Machine-learning estimates, not calculations

[ML-r2SCAN+rVV10] YPd3 (100) (Pm-3m) on a LaMg2 (100) (Fd-3m) substrate: interfacial work of separation = 3.18 J/m²